monoclinic As2PtSe6 (C2), at a temperature of 300 K | ML-r2SCAN+rVV10 | k_L (no isotope scattering) 4 W/m·K
Fe2Ni2Sb2O9 (Pbam), at 300 K | ML-DFT-r2SCAN | k_L (no isotope scattering) 6 W/m·K
triclinic GeMnO5Y (P-1), at a temperature of 300 K | ML-r2SCAN+U | k_L (no isotope scattering) 4 W/m·K
trigonal O4PtSe4Sn3 (P-3m1), temperature: 300 | ML-r2SCAN+rVV10 | r2SCAN-BTE orientationally averaged lattice thermal conductivity at 300 K in the isotopically pure limit 19 W/m·K